Surrogate-model predictions

crystal, theory, remark, work of separation [J/m²]
P63/mmc Be(10-10) on Fm-3m Mg2Sn(110), ML-estimated r²SCAN+rVV10, this method failed a lab check: work of separation, 1.6